Values estimated by a neural network for known or invented materials.

| compound | space group | system | method | remark | result |
|---|---|---|---|---|---|
| orthorhombic ZnSeO4 | #63 | 300 K | ML-r2SCAN | - | kL (no isotope scattering) 3.4 W/(m·K) |
| monoclinic Cu2MgGeTeSe3 | #8 | - | ML-r2SCAN | - | electron effective mass 0.129 m_e |
| tetragonal Be2SnZnSb4 | #82 | - | ML-r2SCAN | - | estimated electronic band gap 0.00 eV |
| cubic Pd8N | #225 | - | ML-r2SCAN | - | formation energy per atom 0.06 eV per atom |
| amorphous C85Al15 at 2.890 g/cm³ | - | - | ML-r2SCAN+rVV10 | a learned potential made the glass | formation energy per atom 0.55 eV per atom |
| single-layer BiOCl in contact with VTe2 | - | - | ML-r2SCAN+rVV10 with HSE06 band edges | this method failed a lab check | Ec − EF at the interface 0.18 eV |
| monoclinic TlGeTe2 | #14 | (100) face, from the bulk band edges | ML-r2SCAN | - | ionization energy 4.39 eV |
| hexagonal YScO3 | #194 | - | ML-r2SCAN | - | static εr 21.2 |
| Ti4H5N3O5 | P21 | - | ML-r2SCAN+rVV10 | - | mh 2.41 m_e |
| triclinic NaLi5MgTe4 | #2 | (10-2) face, from the bulk band edges | ML-r2SCAN+rVV10 | - | ionization energy 4.97 eV |
| amorphous Al2Ba2O5/Si heterojunction | - | - | ML-r2SCAN with hybrid band edges | a learned potential made the glass; this method failed a lab check | electron tunneling barrier 1.58 eV |
| GaAs0.0625Sb0.9375/InP heterojunction on a (001) GaSb substrate | - | - | ML-HSE06 + SOC | this method failed a lab check | valence-band offset (first layer minus the second layer) 0.78 eV |
| single-layer Bi2Te3 in contact with Rh(111) | - | - | ML-r2SCAN+rVV10 with HSE06 band edges | this method failed a lab check | Ec − EF at the interface -0.59 eV |
| amorphous SiO2/HfO2 with an oxide layer of 50% Mo and 50% Zr | - | - | ML-r2SCAN | a learned potential made the glass; this method failed a lab check; the HfO2 is largely crystalline | Vth change -0.177 V |
| Al-ended LiAlO2(101) (γ-LiAlO2 structure)–Fe(110) interface | - | - | ML-r2SCAN+rVV10 | this method failed a lab check | interfacial work of separation 1.90 J m-2 |
| rhombohedral Sr3InRhO6 | #167 | substitutional C on the O site | ML-HSE06 | further charges may be stable | transition level ε(0/-1) measured from the VBM 2.01 eV |
| orthorhombic SnBrF | #19 | - | ML-r2SCAN | without LO-TO splitting | highest optical phonon frequency at Γ 366 cm⁻¹ |
| In0.875Ga0.125As/InP heterojunction on a (001) GaSb substrate | - | - | ML-HSE06 + SOC | this method failed a lab check | conduction-band offset (second layer minus the first layer) 0.48 eV |
| monoclinic BaCr2SnS5 | #14 | Cr vacancy diffusion, ion charge: 3, path: the easiest | ML-r2SCAN+rVV10 on a learned potential's paths | - | migration barrier 1.72 eV |
| cubic Y3As5O12 | #230 | - | ML-HSE06 | - | estimated electronic band gap 4.35 eV |
| a-W12.8Ge9.3Hf7O70.9 | - | - | ML-r2SCAN | a learned potential made the glass | total dielectric constant (electronic + ionic) 9.1 |
| YCuSe2 | P21/c | Cu vacancy, in the growth that favours it most | ML-r2SCAN with HSE06 band edges | further charges may be stable | defect formation energy with EF halfway between the VBM and CBM -0.20 eV |
| monolayer ZrNCl on Cd(10-10) | - | - | ML-r2SCAN+rVV10 | - | unrelaxed interfacial cleavage energy 0.29 J m-2 |
| amorphous As34Si19Sb6Te35Se6 | - | - | ML-HSE06 | a learned potential made the glass | estimated electronic gap not counting tail states 1.64 eV |